# Output of a DFT surrogate for known or invented materials

ML-r2SCAN meta-GGA predicts that YReH4 (space group Cmcm) has a plasmonic figure of merit −ε′/ε″ at 633 nm of 0.04.
ML-r2SCAN meta-GGA gives La2In6Fe6Mo5 (space group R-3m) a plasmonic figure of merit −ε′/ε″ at 633 nm of 0.04.
ML-r2SCAN meta-GGA gives Sr2Ga3Sn2Ru3 (space group R-3m) a plasmonic figure of merit −ε′/ε″ at 633 nm of 0.10.
ML-r2SCAN meta-GGA gives LaCoReAl (space group R3m) a plasmonic figure of merit −ε′/ε″ at 633 nm of 0.07.
ML-r2SCAN meta-GGA predicts that Pd5CoIn4 (space group P4/mmm) has a plasmonic figure of merit −ε′/ε″ at 633 nm of 0.69.
ML-r2SCAN meta-GGA predicts that Sr3Mg8Al12In18Ni7 (space group P4/mmm) has a plasmonic figure of merit −ε′/ε″ at 633 nm of 0.36.
ML-r2SCAN meta-GGA gives MgNi4Bi (space group F-43m) a plasmonic figure of merit −ε′/ε″ at 633 nm of 0.35.
ML-r2SCAN meta-GGA predicts that Au2SiAl2 (space group P-3m1) has a plasmonic figure of merit −ε′/ε″ at 633 nm of 0.23.